Surrogate-model predictions

Task: estimate the ML-HSE06 result for Zn on the Si site paired with a Si vacancy [-4] in 4H-SiC.
Answer: activation energy for migration 3.51 eV

Q: What does ML-estimated HSE06 give for the first-neighbour pair formed by the O vacancy and substitutional N on the O site in HfO2 (Pca21)?
A: The fixed-charge binding energy for N_O(-1) + v_O(0) → N_O–v_O(-1) is 0.12 eV.